Surrogate-model predictions

Q: What does ML-estimated HSE06 give for the sodium-magnesium pair (Naᵢ–Mg_Sc) in cubic Sc₂O₃ (space group Ia3̄)?
A: The complex binding energy ((Mg_Sc–Naᵢ)× from Mg_Sc′ + Naᵢ•, positive if bound) is 0.59 eV.

Q: What does ML-predicted HSE06 give for the iron-gallium pair (Feᵢ–Ga_Si) in α-quartz SiO₂ (space group P3₂21)?
A: The complex binding energy ((Ga_Si–Feᵢ)• from Ga_Si′ + Feᵢ••, positive if bound) is 3.07 eV.

Task: estimate the ML-predicted HSE06 result for the vacancy-fluorine pair (v_O–F_O) in B1 MgO.
Answer: complex binding energy ((F_O–v_O)• from F_O• + v_O×, positive if bound) 0.05 eV

Q: What does ML-estimated HSE06 give for W on C's site next to interstitial C in C (space group Fd-3m)?
A: The complex binding energy ((W_C–Cᵢ)•• from W_C•• + Cᵢ×, positive if bound) is 2.16 eV.

Task: estimate the estimated HSE06 result for the manganese-iron pair (Mnᵢ–Feᵢ) in diamond cubic Si.
Answer: complex binding energy ((Feᵢ–Mnᵢ)× from Feᵢ× + Mnᵢ×, positive if bound) 0.57 eV

Q: What does ML-HSE06 give for Mo on In's site next to a vacancy of In in zinc-blende InP (space group F-43m)?
A: The complex binding energy (neutral defects, positive if bound) is 2.09 eV.

Task: estimate the surrogate HSE06 result for the gallium-lanthanum pair (Gaᵢ–La_Ga) in wurtzite GaN.
Answer: complex binding energy ((La_Ga–Gaᵢ)••• from La_Ga× + Gaᵢ•••, positive if bound) 0.96 eV

Task: estimate the surrogate HSE06 result for the tungsten-carbon pair (W_In–C_In) in bixbyite In₂O₃.
Answer: complex binding energy (neutral defects, positive if bound) 0.89 eV

Q: What does estimated HSE06 give for Al on Si's site next to Ga on O's site in Si2N2O (space group Cmc21)?
A: The complex binding energy (neutral defects, positive if bound) is 2.84 eV.

Q: What does estimated HSE06 give for the tin-lithium pair (Sn_Hf–Li_Hf) in monoclinic HfO₂?
A: The complex binding energy (neutral defects, positive if bound) is 0.25 eV.

Q: What does ML-HSE06 give for the phosphorus-gallium pair (P_Al–Ga_Al) in α-Al₂O₃ (space group R3̄c)?
A: The complex binding energy ((Ga_Al–P_Al)′′′′′′ from Ga_Al′′ + P_Al′′′′, positive if bound) is -0.64 eV.

Task: estimate the ML-HSE06 result for the silicon-indium pair (Si_Zr–In_Hf) in hafnium zirconium oxide (HfZrO₄) (space group Pc) (ordered mixed crystal).
Answer: complex binding energy ((In_Hf–Si_Zr)′ from In_Hf′ + Si_Zr×, positive if bound) 0.33 eV

Task: estimate the ML-estimated HSE06 result for the tin-carbon pair (Sn_Ti–C_O) in rutile (TiO₂).
Answer: complex binding energy (Fermi level at the host's own trapped hole's level, positive if bound) 0.08 eV

Task: estimate the surrogate HSE06 result for the nitrogen-magnesium pair (Nᵢ–Mg_Ga) in monoclinic Ga₂O₃.
Answer: complex binding energy ((Mg_Ga–Nᵢ)•• from Mg_Ga× + Nᵢ••, positive if bound) 0.92 eV

Task: estimate the surrogate HSE06 result for P on N's site next to a vacancy of N in wurtzite AlN (space group P63mc).
Answer: complex binding energy ((P_N–v_N)•• from P_N× + v_N••, positive if bound) 0.45 eV

Task: estimate the ML-estimated HSE06 result for P on S's site next to interstitial F in zinc-blende ZnS (space group F-43m).
Answer: complex binding energy ((P_S–Fᵢ)•• from P_S• + Fᵢ•, positive if bound) 1.27 eV

Q: What does surrogate HSE06 give for the yttrium-barium pair (Y_Si–Ba_Si) in β-Si₃N₄?
A: The complex binding energy ((Ba_Si–Y_Si)′ from Ba_Si× + Y_Si′, positive if bound) is 0.97 eV.

Q: What does ML-estimated HSE06 give for the hafnium-boron pair (Hf_C–B_C) in 4H-SiC?
A: The complex binding energy ((B_C–Hf_C)× from B_C′ + Hf_C•, positive if bound) is 0.93 eV.

Task: estimate the ML-estimated HSE06 result for the tungsten-gallium pair (W_Zr–Ga_O) in monoclinic ZrO₂ (space group P2₁/c).
Answer: complex binding energy ((Ga_O–W_Zr)′′ from Ga_O′′ + W_Zr×, positive if bound) 1.17 eV

Task: estimate the ML-HSE06 result for Ca on Ga's site next to Ca on Ga's site in zinc-blende GaAs (space group F-43m).
Answer: complex binding energy ((Ca_Ga–Ca_Ga)× from Ca_Ga′ + Ca_Ga′ + 2 h⁺, positive if bound) -0.01 eV

Task: estimate the surrogate HSE06 result for the sulfur-phosphorus pair (S_Ge–P_Si) in zinc-blende SiGe (ordered mixed crystal).
Answer: complex binding energy ((P_Si–S_Ge)× from P_Si• + S_Ge× + e⁻, positive if bound) 1.12 eV